Estimates, from a fitted model

Columns: ML-estimated bandgap [eV]; ML-estimated atomic volume [Å³]; ML-estimated formation enthalpy per atom [eV atom⁻¹]; ML-estimated bulk modulus B [gigapascals]; ML-estimated melting point T_m [kelvin]
MoFeN2 (P63/mmc) = 0.72 9.62 -0.40 264 1800
In4PbTe3 (indium lead telluride) = 0.31 29.9 -0.33 37.3 800
SrCaRu4O12 (strontium calcium ruthenium oxide) = 0.14 12.17 -1.59 124 1400
Cd0.3Ba2.7Bi2O6 (cadmium barium bismuth oxide) = 2.95 19.28 -2.13 53 1400
AgBiTeO (P4/nmm) = 0.55 21.3 -0.59 66 1100
Er2RbSiS7 = 2.98 23.7 -1.64 39.5 1400
Ge0.03Si0.97BiTe3 = 0.25 32.4 -0.20 31.1 890
Si0.05P0.95 = 1.43 21.5 -0.05 28.3 850
Al3Tl3Cd2S8 (aluminum thallium cadmium sulfide) = 2.77 24.6 -0.93 30.2 1100
B2Se3 = 2.29 22.0 -0.23 18.3 760
RbCoTe2O6 = 3.11 16.24 -1.38 38.1 1100
monoclinic EuNaSiS4 (P21) = 1.84 23.1 -1.49 34.7 1200
RbTa3CuF9 (rubidium tantalum copper fluoride) = 1.68 14.26 -2.70 64 1200
Ca3Cd6Sb2As4 = 0.71 25.5 -0.63 52 1300
KGe2SbS6 = 2.47 25.3 -0.60 20.5 850
NiSiTe3 = 0.38 25.7 -0.23 35.7 1000
Mn2SSe = 2.92 22.1 -0.91 52 1600
KNdO2 (potassium neodymium oxide) = 5.07 17.65 -2.93 76 2100
NiCdTe2 (nickel cadmium telluride) = 0.32 24.5 -0.31 45.5 1000
tetragonal Bi2Gd0.8Nd0.2O4Br (P4/mmm) = 2.28 17.53 -2.11 72 1400
FeNb0.97Ta0.03O4 = 1.92 11.32 -2.42 199 1800
ZnCa2O2Cl2 = 4.21 16.58 -2.68 65 1400
Y3NiInS7 (yttrium nickel indium sulfide) = 1.59 21.1 -1.70 67 1600
Pb0.48Sn0.52Se0.4Te0.6 = 0.12 30.7 -0.37 44.6 1100